Within ML-r2SCAN+rVV10 with HSE06 band edges, YCu5 (10-10)/molybdenum trioxide (100) (remark: this method failed a lab check) is found to have an electron Schottky barrier of 0.14 eV.
Within ML-r2SCAN+rVV10 with HSE06 band edges, LaNi2 (111)/niobium dioxide (100) (remark: this method failed a lab check) is found to have an electron Schottky barrier of 0.40 eV.
PtSn2 (111)/beryllium telluride (110) was studied in ML-r2SCAN+rVV10 with HSE06 band edges (remark: this method failed a lab check), where its electron Schottky barrier equals 1.57 eV.
Within ML-r2SCAN+rVV10 with HSE06 band edges, tantalum disilicide (10-10)/hafnium silicate (110) (remark: this method failed a lab check) is found to have an electron Schottky barrier of 1.95 eV.
Fm-3m LaTe(100) on R-3c AlF3(01-12) was studied in ML-r2SCAN+rVV10 with HSE06 band edges (remark: this method failed a lab check), where its electron Schottky barrier equals 1.69 eV.
tantalum carbide (100)/yttrium orthoaluminate (100) was studied in ML-r2SCAN+rVV10 with HSE06 band edges (remark: this method failed a lab check), where its electron Schottky barrier equals 2.78 eV.
Bi3Se4 (0001)/Sc4C3 (100) was studied in ML-r2SCAN+rVV10 with HSE06 band edges (remark: this method failed a lab check), where its electron Schottky barrier equals 0.88 eV.
Within ML-r2SCAN+rVV10 with HSE06 band edges, dicobalt silicide (001)/potassium peroxide (111) (remark: this method failed a lab check) is found to have an electron Schottky barrier of 3.37 eV.
lead (111)/gold(III) oxide (110) was studied in ML-r2SCAN+rVV10 with HSE06 band edges (remark: this method failed a lab check), where its electron Schottky barrier equals 1.23 eV.
Within ML-r2SCAN+rVV10 with HSE06 band edges, Cmcm ScSi(111) on P63/mmc MoTe2(0001) (remark: this method failed a lab check) is found to have an electron Schottky barrier of 0.27 eV.
Within ML-r2SCAN+rVV10 with HSE06 band edges, P21/m Ta2Se3(10-1) on Pnma GeSe(001) (remark: this method failed a lab check) is found to have an electron Schottky barrier of 0.98 eV.
Fm-3m NdSb(100) on I4/mmm Ba2ZrS4(001) was studied in ML-r2SCAN+rVV10 with HSE06 band edges (remark: this method failed a lab check; 4f levels left out), where its electron Schottky barrier equals -0.34 eV.
Within ML-r2SCAN+rVV10 with HSE06 band edges, Hf3Si2 (110)/cubic lanthanum aluminate (110) (remark: this method failed a lab check) is found to have an electron Schottky barrier of 0.54 eV.
Within ML-r2SCAN+rVV10 with HSE06 band edges, silver (111)/germanium monosulfide (001) (remark: this method failed a lab check) is found to have an electron Schottky barrier of 0.97 eV.
manganese aluminum (101)/potassium telluride (110) was studied in ML-r2SCAN+rVV10 with HSE06 band edges (remark: this method failed a lab check), where its electron Schottky barrier equals 0.49 eV.
copper (100)/SrZn2As2 (10-11) was studied in ML-r2SCAN+rVV10 with HSE06 band edges (remark: this method failed a lab check), where its electron Schottky barrier equals 0.55 eV.
Fm-3m LaSe(100) on Fm-3m MgO(100) was studied in ML-r2SCAN+rVV10 with HSE06 band edges (remark: this method failed a lab check), where its electron Schottky barrier equals 2.21 eV.
Within ML-r2SCAN+rVV10 with HSE06 band edges, lanthanum bismuthide (100)/hafnium trisulfide (001) (remark: this method failed a lab check) is found to have an electron Schottky barrier of 0.16 eV.
Within ML-r2SCAN+rVV10 with HSE06 band edges, nickel(II) sulfide (10-11)/barium hexafluorosilicate (11-20) (remark: this method failed a lab check) is found to have an electron Schottky barrier of 4.77 eV.
Fm-3m Rh(110) on Pm-3m LaAlO3(110) was studied in ML-r2SCAN+rVV10 with HSE06 band edges (remark: this method failed a lab check), where its electron Schottky barrier equals 1.77 eV.
Within ML-r2SCAN+rVV10 with HSE06 band edges, YAg (100)/ruthenium disulfide (100) (remark: this method failed a lab check) is found to have an electron Schottky barrier of 0.15 eV.
Within ML-r2SCAN+rVV10 with HSE06 band edges, A15 tungsten (111)/tantalum pentoxide (100) (remark: this method failed a lab check) is found to have an electron Schottky barrier of 0.72 eV.
titanium aluminide (110)/RbSmSe2 (11-20) was studied in ML-r2SCAN+rVV10 with HSE06 band edges (remark: this method failed a lab check; 4f levels left out), where its electron Schottky barrier equals 0.49 eV.
Within ML-r2SCAN+rVV10 with HSE06 band edges, β-Co (110)/InGa3N4 (010) [wurtzite (11-20)] (remark: this method failed a lab check) is found to have an electron Schottky barrier of 0.42 eV.
platinum (111)/calcium monophosphide (10-10) was studied in ML-r2SCAN+rVV10 with HSE06 band edges (remark: this method failed a lab check), where its electron Schottky barrier equals 0.49 eV.
lanthanum monotelluride (100)/HgN2 (010) (Pna2_1) was studied in ML-r2SCAN+rVV10 with HSE06 band edges (remark: this method failed a lab check), where its electron Schottky barrier equals 0.59 eV.
P63/mmc Zr(0001) on F-43m GaSb(111)A, fit 2 was studied in ML-r2SCAN+rVV10 with HSE06 band edges (remark: this method failed a lab check), where its electron Schottky barrier equals 0.49 eV.
Within ML-r2SCAN+rVV10 with HSE06 band edges, diyttrium carbide (10-14)/cubic cadmium selenide (110) (remark: this method failed a lab check) is found to have an electron Schottky barrier of -0.30 eV.
trichromium silicide (100)/hexagonal boron nitride (0001), fit 2 was studied in ML-r2SCAN+rVV10 with HSE06 band edges (remark: this method failed a lab check), where its electron Schottky barrier equals 2.14 eV.
Ti3AlN (110)/silicon carbide (100) (F-43m) was studied in ML-r2SCAN+rVV10 with HSE06 band edges (remark: this method failed a lab check), where its electron Schottky barrier equals 0.33 eV.
Ni2In3 (01-11)/chromium nitride (100) was studied in ML-r2SCAN+rVV10 with HSE06 band edges (remark: this method failed a lab check), where its electron Schottky barrier equals 0.44 eV.
Within ML-r2SCAN+rVV10 with HSE06 band edges, hexagonal lanthanum (0001)/TbOSe (201) (Cmce) (remark: this method failed a lab check; 4f levels left out) is found to have an electron Schottky barrier of 0.36 eV.